## Sr7Pd17 in P-43m, #215
ML-DFT-r2SCAN results
shear modulus: 30.8 GPa

## ordered Cd1.5Zn1.5WO6 in Ia-3d, #230, Cd_Zn defect, defect formation energy minimized over growth conditions
ML-r²SCAN with HSE06 band edges results
remark: further charges may be stable
defect formation energy at mid-gap: 0.90 eV

## FrMgFe3S2O11 in P2, #3
ML-DFT-HSE06 results
estimated band gap: 3.07 eV

## amorphous Zn49In30Ga12Sn9 oxide
ML-DFT-r2SCAN results
remark: a learned potential made the glass
εs: 14.3

## TaAs(101)/SiO2(100) (P41212) stack
ML-r²SCAN+rVV10 results
remark: this method failed a lab check
work of separation: 2.26 J m-2

## CaGe2O5 in P-1, #2, Li_Ca defect
ML-r²SCAN with HSE06 band edges results
remark: further charges may be stable
(0/1−) defect level above the top of the valence band: 1.44 eV

## Ag3La(SbO4)2 in C2/m, #12
ML-DFT-r2SCAN results
ΔHf: -1.45 eV atom⁻¹

## (010)-oriented Cu3Mn2TaO6 surface in C2/m, #12
ML-DFT-r2SCAN results
surface formation energy: 0.72 J m-2